Estimated by a model fitted to DFT

YSi2(10-11) [P6/mmm] deposited on Zr5Te4(100) [I4/m] by ML-predicted r2SCAN+rVV10 -> work of separation 1 J/m2
Co2Si(101) [Pnma] deposited on V5Si3(110) [I4/mcm] by ML-predicted r2SCAN+rVV10 -> work of separation 5.21 J/m2
K(100) [Im-3m] deposited on Mo2N(001) [I41/amd] by ML-predicted r2SCAN+rVV10 -> work of separation 0.79 J/m2
TiO2(100) [P42/mnm] deposited on Sc2O2S(0001) [P63/mmc] by ML-predicted r2SCAN+rVV10 -> work of separation 0.99 J/m2
HfGeTe4(010) [Cmc21] deposited on LaGaO3(100) [Pnma] by ML-predicted r2SCAN+rVV10 -> work of separation 0.29 J/m2
TiTc(100) [Pm-3m] deposited on Mo2N(001) [I41/amd] by ML-predicted r2SCAN+rVV10 -> work of separation 6.18 J/m2
V6Si5(011) [Ibam] deposited on NdGa2(0001) [P6/mmm] by ML-predicted r2SCAN+rVV10 -> work of separation 3.01 J/m2
HfRu(111) [Pm-3m] deposited on YGe3(001) [Cmcm] by ML-predicted r2SCAN+rVV10 -> work of separation 3.61 J/m2
Sc(0001)/Ni2Si(100) interface by ML-predicted r2SCAN+rVV10 (remark: this method has passed no lab check, and failed one on pairs that react) -> work of separation 3.96 J/m2
P3121 IrGe4(0001) on Fd-3m ZrW2(111) by ML-predicted r2SCAN+rVV10 -> work of separation 4.1 J/m2
Fd-3m LaRh2(100) on Pm-3m YbIn(100) by ML-predicted r2SCAN+rVV10 -> work of separation 3.26 J/m2
Nb2AlC(0001) [P63/mmc] deposited on SrGa2Te4(010) [Cccm] by ML-predicted r2SCAN+rVV10 (remark: this method failed a lab check: work of separation) -> work of separation 1.46 J/m2